Machine-learning estimates, not calculations

ML-estimated r2SCAN+rVV10 run on HfTe₃(001) on top of CaS(100) (remark: this method failed a lab check: work of separation) finished: ideal work of separation = 0.42 J/m^2
ML-estimated r2SCAN+rVV10 run on Fm-3m Pt(111) on Pm-3m Cu3Au(100) finished: ideal work of separation = 4.03 J/m^2
ML-estimated r2SCAN+rVV10 run on NbAs₂(001) on top of TaB(001) finished: ideal work of separation = 3.73 J/m^2
ML-estimated r2SCAN+rVV10 run on P4/mmm CoPt(001) on P63/mmc Ru2B3(10-11) finished: ideal work of separation = 4.78 J/m^2
ML-estimated r2SCAN+rVV10 run on Fd-3m LaPt2(110) on P42/n Zr3Si(110) finished: ideal work of separation = 3.83 J/m^2
ML-estimated r2SCAN+rVV10 run on AgScO₂(0001) on top of hexagonal BN(0001) finished: ideal work of separation = 0.57 J/m^2
ML-estimated r2SCAN+rVV10 run on In(101) bonded to rhombohedral trifluoride-type AlF₃(011̄2) (remark: this method failed a lab check: a work of adhesion's change between two substrates) finished: ideal work of separation = 0.26 J/m^2
ML-estimated r2SCAN+rVV10 run on P6/mmm NbB2(0001) on P63/m Ba4Ta2O9(0001) (remark: this method failed a lab check: work of separation) finished: ideal work of separation = 0.63 J/m^2
ML-estimated r2SCAN+rVV10 run on P42/mnm IrO2(100) on P42/mnm RuO2(100) finished: ideal work of separation = 4.9 J/m^2
ML-estimated r2SCAN+rVV10 run on Fm-3m Ag(110) on Fm-3m Co2MnAl(110) finished: ideal work of separation = 2.69 J/m^2
ML-estimated r2SCAN+rVV10 run on Ta(111) on top of Pd₂Ge(101̄0) finished: ideal work of separation = 4.43 J/m^2
ML-estimated r2SCAN+rVV10 run on CuScO₂(112̄0) on top of Pb₂OClF(010) finished: ideal work of separation = 0.56 J/m^2